Estimates for ideal, clean interfaces

Crystal, Theory, Work of separation (WoS) [J/m^2]
film of Ag3Sn(100) on Ti(0001), surrogate r2SCAN+rVV10, 3.2